Estimates, from a fitted model

ML-estimated polycrystalline bulk modulus [GPa]:
CsInMo2O8 = 24.9
orthorhombic Al2Si0.935O0.8F5.2H0.408 (Pnma) = 51
SrHoO3 = 117
Tb2Ni2B = 100
RbMgH3 (rubidium magnesium hydride) = 32.0
Y4Al3 = 65
Zn0.2Co1.72Ge1.04O4 = 170
LuPdO3 = 186
Ca2FeH6 (dicalcium iron hexahydride) = 62
Bi3Nb2O10 = 77
Nb0.02Ta0.98As2 = 159
Mn0.91Fe0.09CoGe = 125
CdSnHg4Ge3Te9 = 29.8
Sr3B3Pb2ClO9 = 64
Mg(BF4)2 = 20.3
GeSb (germanium antimonide) = 40.8
hexagonal La2Ti (P6/mmm) = 36.7
Co(SH)2 = 28.7
W0.25Mo0.75C = 370
ZrCoMo = 176
OsSi2 (osmium disilicide) = 222
RbHHg2Cl6 = 15.8
CeFeO4 = 162
Au0.07Cu0.93Te2 = 47.5